Machine-learning estimates, not calculations

ZnTe, +3 state of vacancy-assisted Br on Te sites (with V_Te), zinc-blende by ML-estimated HSE06 -> migration barrier 1.37 eV